crystal, symmetry, theory, interband ε2 (3 eV)
Au2Zn, Cmc21, ML-r2SCAN, 7.9
Sr2In2Al, C2/c, ML-r2SCAN, 10.6
CaIn2SnBi6, P-42m, ML-r2SCAN+rVV10, 14.1
In3Ga2Sn2, "C2/m, no. 12", ML-r2SCAN, 9.1
SrPtSiN, P4/nmm, ML-r2SCAN, 6.22
La2Rh4GaSi3, P-4m2, ML-r2SCAN, 11.4
Zn8Cu3AgSb12S8, "P-6, no. 174", ML-r2SCAN+rVV10, 11.4
Al4ZnGa3Ag10, P2/c, ML-r2SCAN, 9.0
La2Cu4ZnPt3, "P-4m2, no. 115", ML-r2SCAN, 13.1
K6Ga5Si7, "P4/mmm, no. 123", ML-r2SCAN, 12.8
Ti5MnSb3, "P63/mcm, no. 193", ML-r2SCAN, 12.9
HfTaNi4, "Imma, no. 74", ML-r2SCAN, 24.2
AgH, "Pm-3m, no. 221", ML-r2SCAN, 7.34
Mn2Fe2NiIr5, "R-3m, no. 166", ML-r2SCAN, 20.3
LiNb2CuPt4Rh, "Pm, no. 6", ML-r2SCAN, 25.8
Y5BiSi4, "R-3m, no. 166", ML-r2SCAN+rVV10, 12.1
PtPd2Zn8, Imm2, ML-r2SCAN, 10.1
Hf3W2MoB4, "Amm2, no. 38", ML-r2SCAN, 17.1
Hf2Pd21Mn6, "Fm-3m, no. 225", ML-r2SCAN, 15.8
NbAl4Sn2W, "C2/m, no. 12", ML-r2SCAN, 23.5
TiCrAs2, "P-3m1, no. 164", ML-r2SCAN, 13.4
LaPtAuIn, "P2/m, no. 10", ML-r2SCAN, 10.0
BaRuGaGe, "P4/nmm, no. 129", ML-r2SCAN, 9.1
YZn6Ga6, "Immm, no. 71", ML-r2SCAN, 15.1